Machine-learning estimates, not calculations

With surrogate r²SCAN+rVV10, we obtain for W5Si3(100) covered by TiSi(210) a work of separation W_sep of 2.6 J m⁻².
With surrogate r²SCAN+rVV10, we obtain for Mg(0001) on a Ti-terminated 211 MAX-type Ti2SC(0001) substrate (remark: this method has passed no lab check, and failed one on pairs that react) a work of separation W_sep of 2.58 J m⁻².
Calculations on Pm-3m CoAl(110) on Fm-3m Th(110) with surrogate r²SCAN+rVV10 yield a work of separation W_sep of 2.86 J m⁻².
With surrogate r²SCAN+rVV10, we obtain for Cr2AlC(10-10) covered by Co2MnSn(100) a work of separation W_sep of 3.36 J m⁻².
With surrogate r²SCAN+rVV10, we obtain for ferroelectric orthorhombic ZrO2(110) covered by Rb2TeCl6(110) a work of separation W_sep of 0.43 J m⁻².
With surrogate r²SCAN+rVV10, we obtain for BaPd(010) covered by LaTe(100) a work of separation W_sep of 0.77 J m⁻².
With surrogate r²SCAN+rVV10, we obtain for YOF(0001) covered by CrB4(100) (remark: this method failed a lab check: work of separation) a work of separation W_sep of 1.15 J m⁻².
Calculations on Ta2N(11-2-1) covered by WN(0001) with surrogate r²SCAN+rVV10 yield a work of separation W_sep of 5.61 J m⁻².
Calculations on Re(0001) on a Nb-terminated 211 MAX-type Nb2AlC(0001) substrate with surrogate r²SCAN+rVV10 (remark: this method has passed no lab check, and failed one on pairs that react) yield a work of separation W_sep of 5.5 J m⁻².
With surrogate r²SCAN+rVV10, we obtain for Fe(110) on a rock salt-type BaO(001) substrate (remark: this method failed a lab check: a work of adhesion's change between two substrates) a work of separation W_sep of 0.92 J m⁻².
With surrogate r²SCAN+rVV10, we obtain for P3221 SiO2(10-11) on I4/mmm XeF2(101) a work of separation W_sep of 1.44 J m⁻².
With surrogate r²SCAN+rVV10, we obtain for Dy2O3(110) covered by CuBS2(101) a work of separation W_sep of 1.27 J m⁻².
With surrogate r²SCAN+rVV10, we obtain for P63/mmc Hf3Al3C5(0001) on I4/mmm Sr4As2O(001) (remark: this method failed a lab check: work of separation) a work of separation W_sep of 1.04 J m⁻².
Calculations on Os(0001) on a TaN-terminated TaN(11−21) (ε-TaN type) substrate with surrogate r²SCAN+rVV10 (remark: this method has passed no lab check, and failed one on pairs that react) yield a work of separation W_sep of 3.65 J m⁻².
Calculations on Li(110) covered by Ni3Ge(111) with surrogate r²SCAN+rVV10 yield a work of separation W_sep of 2.18 J m⁻².
Calculations on MgGeP2(110) covered by ScPdSb(110) with surrogate r²SCAN+rVV10 yield a work of separation W_sep of 1.6 J m⁻².
Calculations on P63/mmc C(0001) on P-62m NaO(10-10) with surrogate r²SCAN+rVV10 (remark: this method failed a lab check: work of separation) yield a work of separation W_sep of 0.43 J m⁻².
Calculations on P6/mmm LaGa2(10-12) on Pmmn TaNi3(010) with surrogate r²SCAN+rVV10 yield a work of separation W_sep of 3.74 J m⁻².
Calculations on PdSi(101) covered by Sm(0001) with surrogate r²SCAN+rVV10 yield a work of separation W_sep of 3.05 J m⁻².
Calculations on Ag(001) on Si-ended CoSi(111) (FeSi structure) with surrogate r²SCAN+rVV10 (remark: this method has passed no lab check, and failed one on pairs that react) yield a work of separation W_sep of 2.38 J m⁻².
Calculations on Pnma SrCaSn(100) on P-3m1 La2O2S(0001) with surrogate r²SCAN+rVV10 yield a work of separation W_sep of 0.66 J m⁻².
With surrogate r²SCAN+rVV10, we obtain for Pb(001) on a W5Si3-type Mo5Si3(101) substrate (remark: this method has passed no lab check, and failed one on pairs that react) a work of separation W_sep of 1.92 J m⁻².
With surrogate r²SCAN+rVV10, we obtain for YB4(100) covered by Ru(10-11) a work of separation W_sep of 3.31 J m⁻².
Calculations on Cu(111) on NaF(001) (rock salt structure) with surrogate r²SCAN+rVV10 (remark: this method failed a lab check: a work of adhesion's change between two substrates) yield a work of separation W_sep of 0.38 J m⁻².